Machine-learning estimates, not calculations

Y on Hf's site next to interstitial Mn in monoclinic HfO2 in P21/c was studied in ML-HSE06 hybrid DFT, where its binding energy (positive if they attract) (between neutral defects) equals 3.39 eV. The Pt_Si–Cl_i complex in Si was studied in surrogate HSE06 hybrid DFT, where its binding energy (positive if they attract) (Pt_Si(-1) + Cl_i(0) → Pt_Si–Cl_i(-1)) equals 1.37 eV.